- monoclinic VO<sub>2</sub>F·H<sub>2</sub>O in Pc, #7: ML-HSE high-frequency dielectric constant 3.40
- cubic Mg<sub>4</sub>B<sub>6</sub>O<sub>12</sub>Se in I-43m, #217: ML-r²SCAN high-frequency dielectric constant 2.95
- monoclinic Tl<sub>4</sub>Cr<sub>2</sub>Sb<sub>6</sub>TeS<sub>9</sub> in C2/c, #15: ML-HSE high-frequency dielectric constant 10.8
- monoclinic BaTb<sub>2</sub>Ta<sub>2</sub>SnO<sub>10</sub> in P2/c, #13: ML-r²SCAN clamped-ion permittivity ε<sub>∞</sub> computed with the r2SCAN functional 4.64
- monoclinic Pd(HSO<sub>4</sub>)<sub>2</sub> in P2<sub>1</sub>/c, #14: ML-r²SCAN+U and HSE06 high-frequency dielectric constant 2.71
- Li5NbO5 in C2/c: ML-HSE high-frequency dielectric constant 3.20
- monoclinic LiSc<sub>2</sub>Se<sub>3</sub>F<sub>7</sub> in P2<sub>1</sub>/c, #14: ML-HSE high-frequency dielectric constant 4.06
- monoclinic BaFeF<sub>5</sub> in P2<sub>1</sub>/c, #14: ML-HSE high-frequency dielectric constant 2.43
- triclinic Ba<sub>3</sub>AlN<sub>3</sub> in P-1, #2: ML-r²SCAN clamped-ion permittivity ε<sub>∞</sub> computed with the r2SCAN functional 6.61
- rhombohedral NaNdSe<sub>2</sub> in R-3m, #166: ML-r²SCAN clamped-ion permittivity ε<sub>∞</sub> computed with the r2SCAN functional 5.62
- orthorhombic KBa<sub>5</sub>Hf<sub>5</sub>NbO<sub>18</sub> in Pmmm, #47: ML-r²SCAN high-frequency dielectric constant 4.49
- SrGa2HfSiO8 in P21/c: ML-r²SCAN clamped-ion permittivity ε<sub>∞</sub> computed with the r2SCAN functional 3.16
- LiAlO2 in Fd-3m: ML-HSE06, on the structure from r²SCAN ε<sub>∞</sub> (HSE06) 2.87
- trigonal Li<sub>6</sub>SrCd<sub>3</sub>P<sub>2</sub>N<sub>8</sub> in P-3m1, #164: ML-r²SCAN clamped-ion permittivity ε<sub>∞</sub> computed with the r2SCAN functional 5.29
- tetragonal Ag<sub>2</sub>AlBSe<sub>4</sub> in I-4, #82: ML-r²SCAN clamped-ion permittivity ε<sub>∞</sub> computed with the r2SCAN functional 7.06
- tetragonal K<sub>6</sub>Mg<sub>2</sub>Ti<sub>3</sub>ZnSe<sub>12</sub> in I-42m, #121: ML-HSE high-frequency dielectric constant 4.53
- Y3Si4Ag2F27 in Pmmn: ML-r²SCAN and r²SCAN+rVV10 high-frequency dielectric constant 2.10
- NaScV2O7 in C2: ML-HSE high-frequency dielectric constant 3.51
- NiBaZn<sub>2</sub>O<sub>6</sub> in #148: ML-HSE high-frequency dielectric constant 5.57
- Sn2SeS in P21/m: ML-HSE06, on the structure from r²SCAN+rVV10 ε<sub>∞</sub> (HSE06) 13.1
- tetragonal Sr<sub>2</sub>PtN<sub>2</sub> in I4/mmm, #139: ML-r²SCAN and HSE06 high-frequency dielectric constant 6.97
- tetragonal K<sub>2</sub>SeS<sub>2</sub>O<sub>6</sub> in I-4, #82: ML-r²SCAN clamped-ion permittivity ε<sub>∞</sub> computed with the r2SCAN functional 2.44
- tetragonal V<sub>2</sub>As<sub>2</sub>O<sub>7</sub> in I4<sub>1</sub>md, #109: ML-r²SCAN+U and PBEsol+U high-frequency dielectric constant 4.74
- monoclinic KMg<sub>2</sub>(BF<sub>4</sub>)F<sub>4</sub> in P2<sub>1</sub>/m, #11: ML-r²SCAN high-frequency dielectric constant 1.86
- rhombohedral BeAlAsTe in R3m, #160: ML-HSE high-frequency dielectric constant 7.62
- Se2In4S9 in P-3c1: ML-HSE high-frequency dielectric constant 8.1
- monoclinic P<sub>2</sub>Se<sub>2</sub>O<sub>9</sub> in Cc, #9: ML-r²SCAN high-frequency dielectric constant 4.07
- rhombohedral Ba<sub>6</sub>P<sub>3</sub>N in R-3, #148: ML-r²SCAN clamped-ion permittivity ε<sub>∞</sub> computed with the r2SCAN functional 6.58
- Ba2AlNbO6 in R-3m: ML-HSE high-frequency dielectric constant 4.10
- monoclinic GeH<sub>5</sub>C<sub>9</sub>O<sub>5</sub> in Cc, #9: ML-r²SCAN and r²SCAN+rVV10 high-frequency dielectric constant 3.06
- cubic Cs<sub>2</sub>PtH<sub>6</sub> in Fm-3m, #225: ML-r²SCAN high-frequency dielectric constant 2.71
- orthorhombic AgMg<sub>4</sub>ScS<sub>6</sub> in Fddd, #70: ML-r²SCAN high-frequency dielectric constant 6.20